Neural-network predictions for real and hypothetical materials (not first-principles results).

With ML-r2SCAN, we obtain for the (20-1) surface of La8Cu2In (C2/m) a surface energy γ of 0.8 J/m^2.

Calculations on the (001) surface of ScTiSi (P4/nmm) with ML-r2SCAN yield a surface energy γ of 1.0 J/m^2.

With ML-r2SCAN, we obtain for a (113)-oriented surface of OsGa2 (#70) a surface energy γ of 1.8 J/m^2.

With ML-r2SCAN, we obtain for the (111) surface of Pa2AlSi2 (P4/mbm) a surface energy γ of 1.5 J/m^2.

With ML-r2SCAN, we obtain for a (001)-oriented surface of C9H5N3S (#5) a surface energy γ of 0.1 J/m^2.

Calculations on a (10-14)-oriented surface of BaCo (#166) with ML-r²SCAN+rVV10 yield a surface energy γ of 0.5 J/m^2.

Calculations on a (01-15)-oriented surface of Ta16NiGe (#148) with ML-r2SCAN yield a surface energy γ of 2.6 J/m^2.

With ML-r2SCAN, we obtain for a (10-1)-oriented surface of Cs2Bi2O5 (#1) a surface energy γ of 0.2 J/m^2.

Calculations on the (112) surface of MoNi7 (I4/mmm) with ML-PBEsol yield a surface energy γ of 2.6 J/m^2.

With ML-r2SCAN, we obtain for a (0001)-oriented surface of Cu6Zn8Al (#148) a surface energy γ of 1.2 J/m^2.

With ML-r2SCAN, we obtain for the (10-11) surface of Zr6NiAl2 (P-62m) a surface energy γ of 1.9 J/m^2.

With ML-r2SCAN, we obtain for a (123)-oriented surface of Cs6PtGa4S10 (#71) a surface energy γ of 0.2 J/m^2.

Calculations on the (110) surface of Ti5VC4 (C2/m) with ML-r2SCAN yield a surface energy γ of 2.3 J/m^2.

Calculations on the (110) surface of FeMnRu (Ima2) with ML-r2SCAN yield a surface energy γ of 2.3 J/m^2.

Calculations on the (100) surface of Ca3SnBr8 (Pmma) with ML-r²SCAN+D4 yield a surface energy γ of 0.2 J/m^2.

With ML-r2SCAN, we obtain for a (021)-oriented surface of ZrNi (#63) a surface energy γ of 2.0 J/m^2.